Surrogate-model predictions

Compound, Functional, Remark, Ideal work of separation [J m⁻²]
Be (10-10)/Mg (10-11) stack, estimated r2SCAN+rVV10, -, 2.1
Nb5Se4 (100)/Ta2O5 (111) stack, estimated r2SCAN+rVV10, this method failed a lab check: work of separation, 0.4